A fitted model's guesses for known or invented materials:

ML-r2SCAN+rVV10 predicts that the rhenium (0001)/monolayer antimonene contact has a work per unit area to rigidly separate the interface of 1.57 J m-2.
ML-r2SCAN+rVV10 predicts that the silver (110)/monolayer bismuth selenide contact has a work per unit area to rigidly separate the interface of 0.84 J m-2.
ML-r2SCAN+rVV10 gives the tantalum nitride (110)/monolayer germanium monosulfide contact a work per unit area to rigidly separate the interface of 3.99 J m-2.
ML-r2SCAN+rVV10 predicts that the chromium (100)/monolayer bismuth oxychloride contact has a work per unit area to rigidly separate the interface of 1.91 J m-2.